Rough figures, taken from calculations and perturbed at random.

Modelling Ca on Zr's site next to Sc on Zr's site in monoclinic ZrO2 (P21/c) with approximate DFT-r2SCAN, one finds that the lowest energy found relative to the nearest pair (charge -3, 4.56 Å apart) is about -0.19 eV.
Note on substitutional N on the O site adjacent to substitutional F on the O site in hexagonal La2O3 (remark: a level of F_O(0) may be missing): binding energy (positive if they attract) (between neutral defects) with approximate DFT-HSE06 is about 2.78 eV.
According to approximate r2SCAN (Ansatz, unrelaxed), the shift of the electron barrier for a substitutional phosphorus impurity at the a-Ti0.50(Si,Ge)0.50-on-Si0.5Ge0.5 contact (sample 15, atomic plane 1, Si site 1, first shell of 3 Ge and 1 Si) equals -0.56 eV.
Density functional theory with approximate DFT-r2SCAN puts the energy relative to the main interface site (in place of Ga, in the fourth atomic layer of GaAs) for Zn replacing Al or Ga at the interface of AlAs grown on GaAs(001) (incorporated dose: 1.56x10^14 at/cm2) at -0.02 eV.
When B_Si in the film at the a-Ti0.50Si0.50/Si interface (sample 1, site 5, neighbors: 5 Ti, 3 Si) is treated with approximate HSE06+SOC, the shift of the electron barrier is about -0.01 eV.
[approximate DFT-HSE06] The migration barrier (along [0 0 1]) for Sb_i diffusion in N4Si3 (P63/m, hexagonal, β-phase, 1+ charge state) is about 0.2 eV.
Going by approximate DFT-r2SCAN, the valence band offset (Si0.75Ge0.25 less Si) for the Si0.75Ge0.25/Si(110) heterointerface (remark: the alloy is an ordered stand-in) should be about 0.24 eV.
The entry for an InP/In0.5625Al0.4375As0.5P0.5 heterostructure, (001) orientation, at the in-plane lattice constant of InP records the approximate HSE06+SOC hole barrier from the first layer into the second as about -0.01 eV.
Using approximate DFT-HSE06, we find that the transition level below conduction band (0/-1) for an O vacancy defect adjacent to substitutional Al on the Zr site in HfO4Zr (Pc, monoclinic, ordered alloy phase) is about 0.7 eV.
For reference, the approximate PBE0 transition level above valence band (0/-1) for substitutional Si on the Al site adjacent to substitutional Hf on the Al site in theta-Al2O3 is about 6.2 eV.
For B on Si's site next to Sb on Si's site in diamond cubic Si (Fd-3m), the binding energy (positive if they attract) (between neutral defects) expected from approximate DFT-HSE06 is about 1.5 eV.
Going by approximate DFT-HSE06, the binding energy (positive if they attract) (between neutral defects) for Cd on In's site next to N on P's site in zinc-blende InP (F-43m) should be about 0.18 eV.
If you need the upper bound on the migration barrier (in all three dimensions) for O migration by the interstitial mechanism in BN (P63/mmc, hexagonal, charge 0), approximate DFT-r2SCAN gives 1.91 eV.
